A fitted model's guesses for real and hypothetical materials

We ran ML-r²SCAN+rVV10 with HSE06 band edges on Cu(111)/baddeleyite-structured ZrO₂(1̄11) and found that its electron barrier is 1.55 eV.
When TiN(001) on K-ended KMgF3(001) (cubic perovskite structure) is calculated with ML-r²SCAN+rVV10 with HSE06 band edges, the electron barrier is 3.04 eV.
We ran ML-r²SCAN+rVV10 with HSE06 band edges on Hf(0001) on LaOBr(001) (matlockite structure) and found that its electron barrier is 1.06 eV.
When Ru(0001) on Mg-ended KMgF3(001) (cubic perovskite structure) is calculated with ML-r²SCAN+rVV10 with HSE06 band edges, the electron barrier is 4.68 eV.
We ran ML-r²SCAN+rVV10 with HSE06 band edges on Ca(111) on ZnTiO3(0001) (ilmenite structure) and found that its electron barrier is 0.66 eV.
We ran ML-r²SCAN+rVV10 with HSE06 band edges on Pt3Sn(111) on Cu2O(111) (cuprite structure) and found that its electron barrier is 1.16 eV.
We ran ML-r²SCAN+rVV10 with HSE06 band edges on Os(0001)/Sr-terminated SrSnO₃(010) and found that its electron barrier is 0.52 eV.
When Ga(010) on La-ended La2SiO5(010) (X1 oxyorthosilicate structure) is calculated with ML-r²SCAN+rVV10 with HSE06 band edges, the electron barrier is 2.31 eV.
We ran ML-r²SCAN+rVV10 with HSE06 band edges on Pt(001)/Na₂O(111) and found that its electron barrier is 2.57 eV.
When Ir(111)/MgGa₂O₄(001) is calculated with ML-r²SCAN+rVV10 with HSE06 band edges, the electron barrier is 2.08 eV.
We ran ML-r²SCAN+rVV10 with HSE06 band edges on Cu₃Au(111)/rutile-structured TiO₂(101) and found that its electron barrier is 0.44 eV.
When Ga(010)/SnO₂(110) is calculated with ML-r²SCAN+rVV10 with HSE06 band edges, the electron barrier is -0.38 eV.
When Ir(001)/4H-structured SiC(101̄0) is calculated with ML-r²SCAN+rVV10 with HSE06 band edges, the electron barrier is 1.91 eV.
We ran ML-r²SCAN+rVV10 with HSE06 band edges on NiAl(110)/Ti-terminated PbTiO₃(100) and found that its electron barrier is 0.55 eV.
When CuPd(110) on Ca-ended CaTiO3(010) (orthorhombic perovskite structure) is calculated with ML-r²SCAN+rVV10 with HSE06 band edges, the electron barrier is 1.50 eV.
We ran ML-r²SCAN+rVV10 with HSE06 band edges on Rh(111)/BeAl₂O₄(100) and found that its electron barrier is 5.60 eV.
When Rh(111)/GaPO₄(011̄2) is calculated with ML-r²SCAN+rVV10 with HSE06 band edges, the electron barrier is 2.70 eV.
We ran ML-r²SCAN+rVV10 with HSE06 band edges on Ag(111)/rutile-structured GeO₂(110) and found that its electron barrier is 0.35 eV.
We ran ML-r²SCAN+rVV10 with HSE06 band edges on TiAl(101) on PbO(001) (litharge structure) and found that its electron barrier is 0.57 eV.
When Ru(0001)/Ta₂O₅(110) is calculated with ML-r²SCAN+rVV10 with HSE06 band edges, the electron barrier is 1.81 eV.
When CuPd(110)/Ca-terminated CaSnO₃(010) is calculated with ML-r²SCAN+rVV10 with HSE06 band edges, the electron barrier is 1.05 eV.
We ran ML-r²SCAN+rVV10 with HSE06 band edges on Ag(001)/α-cristobalite-structured SiO₂(111) and found that its electron barrier is 4.58 eV.
When Ga(010)/YTaO₄(1̄11) is calculated with ML-r²SCAN+rVV10 with HSE06 band edges, the electron barrier is 1.60 eV.
We ran ML-r²SCAN+rVV10 with HSE06 band edges on Cu(001) on LiTaO3(10−10) (lithium niobate structure) and found that its electron barrier is 1.31 eV.